Estimates for ideal, clean interfaces

ML-estimated r2SCAN+rVV10 run on Al(001) coating on IrO₂(110) (rutile structure) (remark: this method has passed no lab check, and failed one on pairs that react) finished: work of separation = 3.86 J m-2
ML-estimated r2SCAN+rVV10 run on film of Pd₇Se₄(110) (P2₁2₁2) on ScPt(110) (Pm3̄m) finished: work of separation = 2.62 J m-2
ML-estimated r2SCAN+rVV10 run on film of NdRhO₃(100) (Pnma) on LaTaO₄(001) (P2₁/c) finished: work of separation = 1.93 J m-2
ML-estimated r2SCAN+rVV10 run on Fm-3m Au(111) on Pm-3m YPd3(100) finished: work of separation = 3.01 J m-2
ML-estimated r2SCAN+rVV10 run on Fm-3m Ag(111) on C2/c LuNbO4(110) (remark: this method failed a lab check: work of separation) finished: work of separation = 0.78 J m-2
ML-estimated r2SCAN+rVV10 run on P-43m Cu3NbS4(110) on P6222 CrSi2(10-10) finished: work of separation = 1.75 J m-2
ML-estimated r2SCAN+rVV10 run on P63/mmc Hf(10-11) on I4/mmm Ba4As2O(110) (remark: this method failed a lab check: work of separation) finished: work of separation = 1.15 J m-2
ML-estimated r2SCAN+rVV10 run on film of Ti₃SiC₂(0001) (P6₃/mmc) on Ta₂GaC(0001) (P6₃/mmc) finished: work of separation = 5.97 J m-2
ML-estimated r2SCAN+rVV10 run on film of Al(110) (Fm3̄m) on Tm(101̄1) (P6₃/mmc) finished: work of separation = 2.67 J m-2
ML-estimated r2SCAN+rVV10 run on F-43m CuI(111)A on P63/mmc InSe(0001) finished: work of separation = 0.27 J m-2
ML-estimated r2SCAN+rVV10 run on film of DyCl₃(021) (Cmcm) on NaLuS₂(0001) (R3̄m) finished: work of separation = 0.39 J m-2
ML-estimated r2SCAN+rVV10 run on film of Au(100) (Fm3̄m) on Cs₂PbCl₆(100) (Fm3̄m) (remark: this method failed a lab check: work of separation) finished: work of separation = 0.26 J m-2
ML-estimated r2SCAN+rVV10 run on film of NbN(100) (Fm3̄m) on NiB(110) (Cmcm) finished: work of separation = 2.19 J m-2
ML-estimated r2SCAN+rVV10 run on film of Li₂S(111) (Fm3̄m) on RbYS₂(0001) (R3̄m) finished: work of separation = 0.25 J m-2
ML-estimated r2SCAN+rVV10 run on P-62m Pd2Si(0001) on P-3m1 Ge2Sb2Te5(0001) (remark: this method failed a lab check: work of separation) finished: work of separation = 1.04 J m-2
ML-estimated r2SCAN+rVV10 run on film of Cs₂O(0001) (R3̄m) on RbLuSe₂(0001) (R3̄m) finished: work of separation = 0.15 J m-2
ML-estimated r2SCAN+rVV10 run on I4/mmm Mn3Ga(001) on Pm-3m AuZn(111) finished: work of separation = 2.84 J m-2
ML-estimated r2SCAN+rVV10 run on film of SrRuO₃(010) (Pnma) on YSi(111) (Cmcm) finished: work of separation = 3.95 J m-2
ML-estimated r2SCAN+rVV10 run on Pd(001) coating on NbSi₂(112̄1) (C40 structure) (remark: this method has passed no lab check, and failed one on pairs that react) finished: work of separation = 4.35 J m-2
ML-estimated r2SCAN+rVV10 run on P63/mmc Hf(0001) on I4/mcm Ir3Si(110) finished: work of separation = 6.66 J m-2
ML-estimated r2SCAN+rVV10 run on film of CaMg₂N₂(101̄1) (P3̄m1) on HfZrO₄(101) (P1̄) [baddeleyite (-101)] finished: work of separation = 1.72 J m-2
ML-estimated r2SCAN+rVV10 run on P63/mmc V2AlC(10-10) on Fm-3m GeTe(100) (remark: this method failed a lab check: work of separation) finished: work of separation = 1.14 J m-2
ML-estimated r2SCAN+rVV10 run on Mg(0001) coating on RuO₂(101) (rutile structure) (remark: this method has passed no lab check, and failed one on pairs that react) finished: work of separation = 3.17 J m-2
ML-estimated r2SCAN+rVV10 run on Pb(001) on HfGeO4(001) (scheelite structure) (remark: this method failed a lab check: a work of adhesion's change between two substrates) finished: work of separation = 0.44 J m-2
ML-estimated r2SCAN+rVV10 run on film of NaTmS₂(101̄4) (R3̄m) on NaInS₂(101̄4) (R3̄m) finished: work of separation = 1.08 J m-2
ML-estimated r2SCAN+rVV10 run on Pnnm CrB4(101) on P63/mmc Nb4AlC3(0001) finished: work of separation = 4.99 J m-2
ML-estimated r2SCAN+rVV10 run on film of NdTe(100) (Fm3̄m) on ZrSiO₄(110) (I4₁/amd) (remark: this method failed a lab check: work of separation) finished: work of separation = 0.82 J m-2
ML-estimated r2SCAN+rVV10 run on film of ZrN(100) (Fm3̄m) on RbCaF₃(110) (Pm3̄m) (remark: this method failed a lab check: work of separation) finished: work of separation = 0.89 J m-2
ML-estimated r2SCAN+rVV10 run on film of Ir₃Ge₇(110) (Im3̄m) on RbYS₂(101̄4) (R3̄m) (remark: this method failed a lab check: work of separation) finished: work of separation = 0.7 J m-2
ML-estimated r2SCAN+rVV10 run on film of InBi(001) (P4/nmm) on Fe₃Al₂Si₄(010) (Cmcm) finished: work of separation = 1.5 J m-2
ML-estimated r2SCAN+rVV10 run on film of FePt(001) (P4/mmm) on SrRuO₃(010) (Pnma) finished: work of separation = 4.69 J m-2
ML-estimated r2SCAN+rVV10 run on film of SrGa₄(103) (I4/mmm) on ScSe(100) (Fm3̄m) finished: work of separation = 0.93 J m-2